compound, symmetry, functional, result
SnCO3, Pnma, ML-r²SCAN, distance to the next valence band 0.00 eV
ZrTi8GeSb4, I-43m, ML-r²SCAN, reflectance (450 nm) 44 %